Estimates from a network trained on simulations for known or invented materials.

ML-r2SCAN+rVV10 with HSE06 band edges run on Ag2MgSiTe4 in I-42m, Nb on Si's site (remark: further charges may be stable) finished: charge-state transition level (0/−) referenced to the VBM = 1.19 eV
ML-PBE0 run on BeO in P6₃mc, No. 186, Mg_Be defect (remark: further charges may be stable) finished: charge-state transition level (0/−) referenced to the VBM = 8.03 eV
ML-DFT-HSE06 run on Ga2Ge5C5O24 in P1, N on O's site (remark: further charges may be stable) finished: charge-state transition level (0/−) referenced to the VBM = 2.88 eV
ML-r2SCAN with HSE06 band edges run on Sr₂ZnO₃ in Pnma, No. 62, C_O defect (remark: further charges may be stable) finished: charge-state transition level (0/−) referenced to the VBM = 2.98 eV
ML-DFT-HSE06 run on InRhO3 in C2/m, S on O's site (remark: further charges may be stable) finished: charge-state transition level (0/−) referenced to the VBM = 2.32 eV
ML-DFT-HSE06 run on Sr₄Ta₆O₁₉ in I23, No. 197, Rh_O defect (remark: further charges may be stable) finished: charge-state transition level (0/−) referenced to the VBM = 3.19 eV
ML-r2SCAN+rVV10 with HSE06 band edges run on RbTbZnSe3 in Cmcm, Cl on Se's site (remark: further charges may be stable; 4f levels left out) finished: charge-state transition level (0/−) referenced to the VBM = 2.56 eV
ML-r2SCAN with HSE06 band edges run on Ca₂Ge₇O₁₆ in P-4b2, No. 117, Al_Ge defect (remark: further charges may be stable) finished: charge-state transition level (0/−) referenced to the VBM = 1.62 eV
ML-r2SCAN with HSE06 band edges run on Ba₄Sb₆O₁₉ in I23, No. 197, Ag_Sb defect (remark: further charges may be stable) finished: charge-state transition level (0/−) referenced to the VBM = 1.11 eV
ML-r2SCAN with HSE06 band edges run on AgGeSbO₅ in C2/c, No. 15, Si_Sb defect (remark: further charges may be stable) finished: charge-state transition level (0/−) referenced to the VBM = 1.21 eV
ML-DFT-HSE06 run on LuNbO₄ in I4₁/a, No. 88, Zn_O defect (remark: further charges may be stable) finished: charge-state transition level (0/−) referenced to the VBM = 4.23 eV
ML-DFT-HSE06 run on ordered ZnTe₀.₂₅S₀.₇₅ in R3m, No. 160, Te_Zn defect (remark: further charges may be stable) finished: charge-state transition level (0/−) referenced to the VBM = 0.93 eV
ML-DFT-HSE06 run on C₃N₄ in Fd-3m, No. 227, Nᵢ defect (remark: further charges may be stable) finished: charge-state transition level (0/−) referenced to the VBM = 3.35 eV
ML-DD-RSH-CAM run on GeO2 in P3121, Ga on Ge's site (remark: further charges may be stable) finished: charge-state transition level (0/−) referenced to the VBM = 3.50 eV
ML-r2SCAN+rVV10 with HSE06 band edges run on ordered In₀.₂₅Al₀.₇₅As in P-43m, No. 215, Asᵢ defect (remark: further charges may be stable) finished: charge-state transition level (0/−) referenced to the VBM = 1.21 eV
ML-DD-RSH-CAM run on CaSc₂TiO₆ in R3, No. 146, Pd_Ca defect (remark: further charges may be stable) finished: charge-state transition level (0/−) referenced to the VBM = 5.19 eV
ML-DFT-HSE06 run on LaMg₃Bi₃ in R-3, No. 148, Li_Mg defect (remark: further charges may be stable) finished: charge-state transition level (0/−) referenced to the VBM = 0.00 eV
ML-r2SCAN with HSE06 band edges run on orthorhombic SrHfO₃ in Pnma, No. 62, Mn_Hf defect (remark: further charges may be stable) finished: charge-state transition level (0/−) referenced to the VBM = 2.68 eV
ML-r2SCAN with HSE06 band edges run on Hf₃O₃N₂ in Cm, No. 8, Nb_Hf defect (remark: further charges may be stable) finished: charge-state transition level (0/−) referenced to the VBM = 3.47 eV
ML-DD-RSH-CAM run on La₂Y₃SbO₁₀ in P4/mbm, No. 127, Y_Sb defect (remark: further charges may be stable) finished: charge-state transition level (0/−) referenced to the VBM = 1.53 eV
ML-DFT-r2SCAN run on SnO₂ in P4₂/mnm, No. 136, Al_Sn defect (remark: further charges may be stable) finished: charge-state transition level (0/−) referenced to the VBM = 0.89 eV
ML-DFT-HSE06 run on CdWN2 in P63/mmc, N on W's site (remark: further charges may be stable) finished: charge-state transition level (0/−) referenced to the VBM = 0.19 eV
ML-r2SCAN with HSE06 band edges run on CaCuGe₂O₆ in C2/c, No. 15, Oᵢ defect (remark: further charges may be stable) finished: charge-state transition level (0/−) referenced to the VBM = 2.12 eV
ML-r2SCAN+rVV10 with HSE06 band edges run on Sc₃InS₆ in C2/c, No. 15, Mg_Sc defect (remark: further charges may be stable) finished: charge-state transition level (0/−) referenced to the VBM = 0.11 eV
ML-r2SCAN with HSE06 band edges run on Si3BAs5 in C2/m, C on As's site (remark: further charges may be stable) finished: charge-state transition level (0/−) referenced to the VBM = 0.12 eV
ML-DD-RSH-CAM run on Cu2Al2TeS3 in C2, N on S's site (remark: further charges may be stable) finished: charge-state transition level (0/−) referenced to the VBM = 0.93 eV
ML-DFT-HSE06 run on LaAl7N8 in Cm, W on La's site (remark: further charges may be stable) finished: charge-state transition level (0/−) referenced to the VBM = 3.86 eV
ML-DFT-HSE06 run on SrClF in P4/nmm, O on F's site (remark: further charges may be stable) finished: charge-state transition level (0/−) referenced to the VBM = 2.58 eV
ML-DFT-HSE06 run on Ag2Bi2Se3S in C2, S vacancy (remark: further charges may be stable) finished: charge-state transition level (0/−) referenced to the VBM = 0.78 eV
ML-r2SCAN with HSE06 band edges run on CuBO₂ in R-3m, No. 166, Cl_O defect (remark: further charges may be stable) finished: charge-state transition level (0/−) referenced to the VBM = 2.89 eV
ML-r2SCAN with HSE06 band edges run on cubic pyrochlore Sc₂Ge₂O₇, Sc_Ge defect (remark: further charges may be stable) finished: charge-state transition level (0/−) referenced to the VBM = 1.09 eV
ML-r2SCAN with HSE06 band edges run on MgSe₂ in Pa-3, No. 205, P_Se defect (remark: further charges may be stable) finished: charge-state transition level (0/−) referenced to the VBM = 0.95 eV